Estimated by a model fitted to DFT

{"formula": "α-Al2O3", "case": "K on Al's site next to La on Al's site", "xc": "estimated HSE06", "fixed-charge binding energy (q = -1) [eV]": 0.71}